Rough figures, taken from calculations and perturbed at random.

Approximate r2SCAN puts the acceptor ionization energy (0/1-) for a Zr–Zr defect pair (ZrHf–ZrHf) in hafnia (Pca21, no. 29) at about 4.5 eV.
The approximate HSE06 data give the triple acceptor level (2-/3-) above Ev for C on O's site next to a vacancy of O in alpha-Al2O3 (R-3c) (remark: the host may rearrange around C_O–v_O(-2); the host may rearrange around C_O–v_O(-3); a lower state of C_O–v_O(-3) may be missing) as 7.92 eV.
In the case of Ge on Al's site next to a vacancy of Al in α-Al2O3 (R-3c) (remark: Ge_Al–v_Al can rearrange into a lower defect), the donor level (1+/0) above Ev from approximate r2SCAN is 0.52 eV.
If approximate r2SCAN is used for Nb replacing Zr (NbZr) in baddeleyite (zirconium dioxide), the resulting acceptor ionization energy (0/1-) is about 3.57 eV.
According to approximate r2SCAN, the double donor level (2+/1+) above Ev for a Mg–Ca defect pair (MgAl–CaAl) in α-aluminum oxide (remark: the host may rearrange around Ca_Al–Mg_Al(+2); the host may rearrange around Ca_Al–Mg_Al(+1)) equals about -0.36 eV.
The acceptor ionization energy (0/1-) that approximate r2SCAN assigns to a F–Ga defect pair (F_i–Ga_In) in bixbyite indium(III) oxide (Ia-3, no. 206) (remark: Ga_In–F_i can rearrange into a lower defect) is about 0.56 eV.
The approximate PBE0 data give the donor level (1+/0) above Ev for a Ti–Ca defect pair (TiHf–CaHf) in baddeleyite-type hafnia (remark: the host may rearrange around Ca_Hf–Ti_Hf(+1); the host may rearrange around Ca_Hf–Ti_Hf(0)) as 0.7 eV.
If approximate HSE06 is used for an O–Si defect pair (O_i–Si_La) in A-type lanthana, the resulting transition level (1+/1-) above Ev is 1.39 eV.
Next is Li on Zn's site next to a vacancy of Ga in InGaZnO4 (P2/m, an ordered alloy) (remark: the host may rearrange around Li_Zn–v_Ga(+1); Li_Zn–v_Ga(0) can rearrange into a lower defect; Li_Zn–v_Ga can rearrange into a lower defect), where approximate r2SCAN puts the donor level (1+/0) above Ev at 0.29 eV.
If you need the donor level (1+/0) above Ev for a vacancy–S defect pair (VN–SN) in wurtzite gallium nitride, approximate r2SCAN gives about 1.77 eV.
Q: What is the approximate r2SCAN acceptor ionization energy (0/1-) for a H–La defect pair (H_i–La_Ca) in fluorite calcium fluoride (remark: the host may rearrange around La_Ca–H_i(-1))? A: about 7.6 eV.
The double acceptor level (1-/2-) above Ev obtained with approximate HSE06 for a F–Ti defect pair (F_i–Ti_Hf) in monoclinic hafnia (P21/c, no. 14) (remark: Ti_Hf–F_i can rearrange into a lower defect) is about 3.9 eV.
